Estimated by a model fitted to DFT

When a complex of a copper atom at an interstitial site and a Cu_i interstitial in α-quartz SiO2 is calculated with surrogate HSE06, the Fermi-level-dependent binding energy at mid-gap is -0.91 eV.